README: all listed values are machine-learned estimates of what the stated method would give and should not be cited as calculations or measurements. Some random noise has been added.

Note on a single Se atom replacing Ge and the Na-on-Si substitution side by side in SiGe (F-43m): complex binding energy (sum of the two neutral formation energies minus that of the neutral pair) with ML-HSE06 is about 3.1 eV.
The ML-r2SCAN+rVV10 value of the relaxed work of separation (impurity left on the energetically preferred surface) for Au(111) on HfN(110) (rock salt structure) with 6.2 atoms/nm² of S trapped beneath the film (remark: this method has passed no lab check, and failed one on pairs that react) is 0.5 J/m2.
Note on Se on a host lattice site located at the Si(111)/Cu (fcc) boundary (remark: an idealized interface): segregation energy (negative when the best interface site is more stable than a site inside the semiconductor) with ML-r2SCAN is -1.4 eV.
Note on the F_Ge substitutional defect and an extra W atom between lattice sites on neighbouring sites in SiGe (F-43m): neutral complex binding energy with ML-HSE06 is 2.26 eV.
System: an interstitial Zr atom at an interface site in the Nb3In/Si(111) stack (remark: an idealized interface); functional: ML-r2SCAN; energy of segregation (dopant at the optimal interface site minus dopant in the semiconductor): about -3.13 eV.
ML-HSE06 puts the attachment energy (one extra neutral interstitial joining a neutral cluster, positive if bound) for the B3V cluster in silicon with the Ta_i defect attached at 4.6 eV.
In ML-r2SCAN, the segregation energy per atom (most stable interface position minus a position inside the semiconductor) associated with vanadium at an interstitial site placed at the amorphous SiO2-on-Ge(001) interface (remark: an idealized interface; a learned potential made the glass) is -2.86 eV.
The ML-r2SCAN segregation energy (final minus initial energy as the dopant leaves the semiconductor interior for the best interface site) for a substitutional In atom placed at the amorphous Hf0.9Si0.1O1.45N0.36-on-SiGe(001) interface (remark: an idealized interface; a learned potential made the glass) is -0.1 eV.
With ML-HSE06, the pairing energy (isolated neutral defects minus neutral pair, positive if bound) for an interstitial Pt atom in the first coordination shell of the Ag-on-Ge substitution in SiGe, ordered as zinc blende (the real alloy is random) is 1.8 eV.
For the first-neighbour pair formed by Ta substituting for Ge and Ta at an interstitial site in SiGe (F-43m), the association energy (energy released on pairing, with all species neutral) at the ML-HSE06 level of theory is 1.6 eV.
This section concerns Sb(0001) on Hf-ended aluminium diboride-type HfB2(0001) with N impurities at 1.4e15 cm⁻² between them (remark: not checked against measurements), whose impurity-modified work of separation in ML-r2SCAN is 0.1 J/m².
